{"formula": "Ag3Sb on 6H-SiC(000-1)", "xc": "ML-r²SCAN with HSE06 band edges", "remark": "this method failed a lab check", "n-SBH [eV]": 2.4}
{"formula": "junction between HgₓZn₁₋ₓTe (x = 0.125) and HgₓMg₁₋ₓSe (x = 0.25), pseudomorphic on ZnTe(001)", "xc": "ML-HSE06+SOC", "remark": "this method failed a lab check", "conduction-band edge of Hg₀.₂₅Mg₀.₇₅Se above that of Hg₀.₁₂₅Zn₀.₈₇₅Te [eV]": -0.7}
{"formula": "Mg₃SnO₅", "sg": "P2₁/c", "xc": "ML-r²SCAN+U", "ΔHf [eV per atom]": -2.6}
{"formula": "Zr2NiIr", "sg": "R-3", "xc": "ML-DFT-r2SCAN", "shear modulus μ [GPa]": 35}